Neural-network predictions for known or invented materials (not simulated directly).

compound  symmetry  system  functional  remark  result
Ag8Zn3NiSc4F28  #2  -  ML-r²SCAN  -  estimated bandgap 2.1 eV
LaAuTe (111)  #129  -  ML-RPBE  -  O adsorption energy (RPBE) -0.2 eV
YO2  #12  -  ML-r²SCAN  -  electronic part of the relative permittivity at the r²SCAN level 3.9
Hf3Ti2In3 (10-10)  #189  -  ML-r²SCAN  -  work function Φ 4.2 eV
amorphous SiMgBaON (31.51 at.% Si, 4.82 at.% Mg, 0.74 at.% Ba, 51.6 at.% O and 11.33 at.% N)  -  -  ML-r²SCAN  a learned potential made the glass  static dielectric constant 5.7
Hf10NiSn7  #162  -  ML-r²SCAN  -  plasma frequency 2.6 eV
C3H10ClN3S  #63  -  ML-HSE  -  high-frequency relative permittivity 2.7
AlAs/InP on InP(001)  -  -  ML-HSE06 + SOC  this method failed a lab check  band offset VBM(AlAs) − VBM(InP) 0.1 eV
Sr(111) on top of BaWO4(001) (scheelite structure)  -  -  ML-r2SCAN+rVV10  this method failed a lab check  W_sep 0.7 J/m2
Ti2Si3 (001)  #71  -  ML-r²SCAN  -  work function Φ 4.4 eV
Al with S in solid solution (700 K)  -  -  ML-r²SCAN  -  grain boundary segregation free energy -1.0 eV
ordered Rb0.25Li0.75NbO2  #2  -  ML-r²SCAN  -  G-modulus 86 GPa
BaW2TeO9  #4  hydrogen interstitial, optimal growth conditions for forming the defect  ML-r2SCAN with HSE06 band edges  further charges may be stable  formation energy with the Fermi level at midgap 0.2 eV
CuIn3P2S2  #42  -  ML-HSE06+D3  -  estimated bandgap 1.1 eV
P63mc CuI(11-20) on R-3m Sb2Te2Se(0001)  -  -  ML-r2SCAN+rVV10  this method failed a lab check  W_sep 0.2 J/m2
ordered Ba0.5Ca0.5PtGa2  #38  -  ML-r²SCAN  -  plasma frequency 4.2 eV
CaMnScS3  #63  -  ML-HSE  -  estimated bandgap 0.0 eV
Sr2GeZrO6  #14  -  ML-G0W0 with spin-orbit coupling  -  estimated bandgap 6.7 eV
Sr7CaMn5Ti3O24  #8  -  ML-r2SCAN+U  -  incompressibility 180 GPa
KLiSiTe5  I4/mcm  -  ML-r²SCAN  -  formation energy per atom -0.5 eV per atom
amorphous Ge-doped HfO2 (4 cation % Ge)  -  -  ML-r2SCAN+rVV10  a learned potential made the glass  density 9.3 g/cm^3
Zn(10-10)/α-In2Se3 monolayer (octahedral In down) contact  -  -  ML-r2SCAN+rVV10  -  unrelaxed work of adhesion 0.5 J/m2
cobalt aluminate spinel  -  -  ML-r2SCAN+rVV10  without LO-TO splitting  maximum zone-center phonon frequency (no LO-TO splitting) 773 cm-1
rubicline (RbAlSi3O8)  -  -  ML-r²SCAN  -  m_h* 9 m_e